* NaBTeO5 (space group P-1): ML-r²SCAN electronic permittivity by r2SCAN 3.31
* TlBi3Se2S4 (space group Pnma, #62): ML-r2SCAN and r2SCAN+rVV10 electronic permittivity 12.9
* Na2EuSiO4 (space group P-1, #2): ML-PBEsol+U electronic permittivity 3.25
* Fe2OF5 (space group P1, #1): ML-HSE electronic permittivity 2.92
* RbSr(CO3)H (space group P-6m2, #187): ML-HSE electronic permittivity 2.43
* LiFeVO4 (space group P-1, #2): ML-HSE electronic permittivity 4.19
* BT4 (BaTi4O9) (space group Pmmn, #59): ML-r²SCAN electronic permittivity by r2SCAN 5.14
* Al4Pt2O9 (space group P-3c1, #165): ML-HSE06, on the structure from r2SCAN+U electronic permittivity in HSE06 5.04
* Ba3Sn4As6 (space group P21/m, #11): ML-r²SCAN electronic permittivity 11.0
* NaGdCr4S8 (space group Pmn21, #31): ML-r²SCAN electronic permittivity by r2SCAN 8.7
* PbAl2O5 (space group Cmcm, #63): ML-r2SCANh electronic permittivity 3.78
* Sr4N2Te (space group Cmcm, #63): ML-r²SCAN electronic permittivity 6.49
* Sr3Co3(TeO6)(VO4)2 (space group P321): ML-r2SCAN+U and HSE06 electronic permittivity 3.55
* Ba3SrNb2O9 (space group P-3m1, #164): ML-r²SCAN electronic permittivity 4.31
* LaYO3 (space group C2): ML-HSE electronic permittivity 3.65
* KAl3O8 (space group C2/m): ML-HSE electronic permittivity 2.43